Surrogate-model predictions

With ML-predicted r²SCAN+rVV10, we obtain for CoAl (110) on top of SrMg2N2 (10-11) (remark: this method failed a lab check: work of separation) an ideal work of separation of 1.05 J/m2.

Calculations on Ru5Si3 (010) on top of hexagonal YSi2 (10-11) with ML-predicted r²SCAN+rVV10 yield an ideal work of separation of 3.61 J/m2.

With ML-predicted r²SCAN+rVV10, we obtain for Li (100) on top of Ni2Ge (001) an ideal work of separation of 2.47 J/m2.

With ML-predicted r²SCAN+rVV10, we obtain for Fm-3m PaAs(100) on Fm-3m Au(110) an ideal work of separation of 2.18 J/m2.

With ML-predicted r²SCAN+rVV10, we obtain for Pm-3n Nb3Au(110) on F-43m AlSb(110) (remark: this method failed a lab check: work of separation) an ideal work of separation of 2.62 J/m2.

With ML-predicted r²SCAN+rVV10, we obtain for I4/mcm Pt3Ge(101) on P-3m1 PtSe2(0001) an ideal work of separation of 1.16 J/m2.

With ML-predicted r²SCAN+rVV10, we obtain for LaGa2 (0001) on top of CuTe (001) an ideal work of separation of 1.79 J/m2.

Calculations on P4/mmm MnPt(110) on I41/amd YSi2(103) with ML-predicted r²SCAN+rVV10 yield an ideal work of separation of 3.18 J/m2.

With ML-predicted r²SCAN+rVV10, we obtain for Pm-3m Na3OCl(100) on P-6m2 GaSe(0001) an ideal work of separation of 0.33 J/m2.

Calculations on P63/mmc GaS(0001) on Pbca PdSe2(001) with ML-predicted r²SCAN+rVV10 yield an ideal work of separation of 0.27 J/m2.

With ML-predicted r²SCAN+rVV10, we obtain for Re (0001) on a diamond-structured C (111) substrate (remark: this method failed its lab check) an ideal work of separation of 2.68 J/m2.

With ML-predicted r²SCAN+rVV10, we obtain for Be (10-10) on top of TaS2 (0001) an ideal work of separation of 1.3 J/m2.

Calculations on Rh (111) on top of SrGd2O4 (100) with ML-predicted r²SCAN+rVV10 (remark: this method failed a lab check: work of separation) yield an ideal work of separation of 0.98 J/m2.

Calculations on Pnma Co2Si(100) on I4/mmm Ba4As2O(001) with ML-predicted r²SCAN+rVV10 (remark: this method failed a lab check: work of separation) yield an ideal work of separation of 2.3 J/m2.

With ML-predicted r²SCAN+rVV10, we obtain for CuS (0001) on top of Sr3P4 (010) (remark: this method failed a lab check: work of separation) an ideal work of separation of 1.11 J/m2.

Calculations on Im-3m W(110) on P2/c LuTaO4(010) with ML-predicted r²SCAN+rVV10 (remark: this method failed a lab check: work of separation) yield an ideal work of separation of 1.15 J/m2.

With ML-predicted r²SCAN+rVV10, we obtain for Pm-3m TmAu(100) on I4/mmm Ba2PbO4(110) (remark: this method failed a lab check: work of separation) an ideal work of separation of 3.25 J/m2.

Calculations on R-3m LaCuO2(01-12) on Pnnm OsP2(001) with ML-predicted r²SCAN+rVV10 yield an ideal work of separation of 1.35 J/m2.

With ML-predicted r²SCAN+rVV10, we obtain for FeNi3 (100) on top of Ta2O5 (110) (remark: this method failed a lab check: work of separation) an ideal work of separation of 1.55 J/m2.

With ML-predicted r²SCAN+rVV10, we obtain for Ti3InN (100) on top of CoCr2O4 (100) (remark: this method failed a lab check: work of separation) an ideal work of separation of 4.43 J/m2.

Calculations on Ta2C (0001) on top of Ni3Se2 (10-11) with ML-predicted r²SCAN+rVV10 yield an ideal work of separation of 3.28 J/m2.

Calculations on BAs (110) on top of PtAs2 (110) with ML-predicted r²SCAN+rVV10 yield an ideal work of separation of 1.99 J/m2.

With ML-predicted r²SCAN+rVV10, we obtain for Ta2GaC (0001) on top of Fe4N (100) an ideal work of separation of 5.35 J/m2.

Calculations on Cu3Sn (001) on top of LiO (10-10) with ML-predicted r²SCAN+rVV10 (remark: this method failed a lab check: work of separation) yield an ideal work of separation of 0.49 J/m2.

With ML-predicted r²SCAN+rVV10, we obtain for Pm-3m TmAu(100) on F-43m GaN(110) (remark: this method failed a lab check: work of separation) an ideal work of separation of 2.79 J/m2.

With ML-predicted r²SCAN+rVV10, we obtain for Cu3Al (001) on top of Na (100) an ideal work of separation of 1.33 J/m2.

With ML-predicted r²SCAN+rVV10, we obtain for BaI2 (001) on top of YCrO3 (110) an ideal work of separation of 0.82 J/m2.

Calculations on Cu6Sn5 (100) on top of Mg (10-11) with ML-predicted r²SCAN+rVV10 yield an ideal work of separation of 1.72 J/m2.

With ML-predicted r²SCAN+rVV10, we obtain for CuAu (110) on top of CoB (001) an ideal work of separation of 3.33 J/m2.

Calculations on P21/c As2Se3(010) on Pm-3m BaSnO3(110) with ML-predicted r²SCAN+rVV10 yield an ideal work of separation of 0.64 J/m2.

Calculations on CuTe (001) on top of SrMg (100) with ML-predicted r²SCAN+rVV10 yield an ideal work of separation of 1.62 J/m2.

Calculations on Co2B (101) on top of CuAu (001) with ML-predicted r²SCAN+rVV10 yield an ideal work of separation of 3.96 J/m2.